# A fitted model's guesses for known or invented materials

## amorphous P6Se67Te27
ML-r²SCAN+rVV10 results
remark: a learned potential made the glass
density: 4.63 g/cm³

## monolayer BiOCl on Pd(111)
ML-r²SCAN+rVV10 with HSE06 band edges results
remark: this method failed a lab check
electron barrier: 0.07 eV

## CaNbO<sub>6</sub>Sb [P-31c]
ML-HSE06 hybrid DFT results
electronic permittivity: 3.68

## Ama2 Sr2SnS4(100) on R-3c AlF3(10-14)
ML-r²SCAN+rVV10 with HSE06 band edges results
valence offset (film less substrate): 5.63 eV

## VHf on amorphous ZrO2
ML-r2SCAN meta-GGA results
remark: a learned potential made the glass
unrelaxed work of separation: 4.41 J/m²

## GaAs/AlSb<sub>0.875</sub>P<sub>0.125</sub> on a (001) InP substrate
ML-HSE06 + spin-orbit coupling results
remark: this method failed a lab check
hole barrier from the first layer into the second: -0.13 eV

## ZrO<sub>2</sub> with a largely disordered BeZr overlayer
ML-r2SCAN meta-GGA results
remark: a learned potential made the glass
unrelaxed work of separation: 4.33 J/m²

## non-crystalline AlHfSiON (18.6 at.% Al, 12.8 at.% Hf, 9.9 at.% Si, 29.3 at.% O and 29.3 at.% N)
ML-r²SCAN with HSE06's shift results
remark: a learned potential made the glass; this method failed a lab check
estimated Tauc gap: 4.02 eV

## Al(111)–bismite-type Bi<sub>2</sub>O<sub>3</sub>(−101) interface
ML-r²SCAN+rVV10 with HSE06 band edges results
electron barrier: 1.08 eV

## InP/AlSb<sub>0.0625</sub>As<sub>0.9375</sub> on a (110) GaAs substrate
ML-HSE06 + spin-orbit coupling results
remark: this method failed a lab check
electron barrier from the first layer into the second: 0.22 eV

## O<sub>8</sub>RbTa<sub>3</sub> [C2/c], migration of the Rb interstitial, ion charge: 1, path: the easiest
ML-r²SCAN on a learned potential's paths results
migration barrier: 1.21 eV

## Ga<sub>12</sub>Lu<sub>4</sub>Pd [Im-3m], (111) surface
ML-DFT (PBEsol) results
work function: 4.19 eV